Predictions of a model fitted to DFT for possibly hypothetical materials.

With ML-r2SCAN, we obtain for CoCu3Ge4Y2 in P-4m2 a C12 of 68 GPa. With ML-r2SCAN, we obtain for Cr2HfMgS6 in R3 an E_coh of 4.59 eV/atom. Calculations on F11RbSr2V2 in I4/mmm with ML-r2SCAN+U yield an effective mass of electrons in the (001) plane of 31 m0. With ML-r2SCAN, we obtain for F4LiSTa in Imm2 a vibrational contribution to the free energy at 200 K of 35.5 meV atom⁻¹. With ML-r2SCAN, we obtain for Au2PtSr2 in P4/mbm a volume of 25.1 A^3/atom. With ML-r2SCAN, we obtain for B2Co2MnY in P6/mmm an interband imaginary permittivity ε″ at 1.25 eV of 27.7. With ML-r2SCAN, we obtain for Al2Ba5Ca2Sc in I41/amd a spectral position of the reflectivity minimum of 459 nm. With ML-r2SCAN, we obtain for Al4CoLa2Os in P21/m a net spin moment of 0.000 Bohr magnetons per atom.